Cd3Zr6Mg6Li3Ge3N19 in P-1; ML-DFT-r2SCAN; compression modulus: 153 GPa
Sn2Pb2Cu4Li7Rb in C2/m; ML-DFT-r2SCAN; estimated E_g: 0.00 eV
Sn2BiBa6P in P2_1/c; ML-r²SCAN+rVV10; hole effective mass: 2.10 m0
Sr3TiMo2O9 in C2; ML-DFT-HSE06; estimated E_g: 0.88 eV
In5PdGa in P4/mmm; ML-DFT-PBEsol; G: 10.7 GPa
Ni2Cu12NbZr10Hf3 in C2/m; ML-DFT-r2SCAN; estimated E_g: 0.00 eV
non-crystalline (TeO2)0.907(B2O3)0.093; ML-r²SCAN+rVV10 (remark: a learned potential made the glass); energy of formation: -1.26 eV/atom
TiDyAs(101) surface in I4/mmm; an ML model of the study of adsorption in HSE06+D4 (starting from r²SCAN's structures); energy of adsorption of HCOO from the D4-corrected HSE06 hybrid functional: -3.88 eV
Re4Ti3TaHf6B3 in P4/mbm; ML-PBEsol + SOC; electrical resistivity at 300 K: 89 μΩ cm
interface of Ge with Zn0.6875Mg0.3125Se, (001) orientation, at the in-plane lattice constant of Si0.59375Ge0.40625; ML-HSE06 + SOC (remark: this method failed a lab check); conduction band offset E_c(second layer) − E_c(first layer): 0.00 eV
Ac3O2Ga6 in P-4m2; ML-DFT-r2SCAN; compression modulus: 71 GPa
wolfram (W) in Pm-3n, dilute Ag dopant; ML-DFT-r2SCAN; solution enthalpy referenced to the pure solute element: 2.36 eV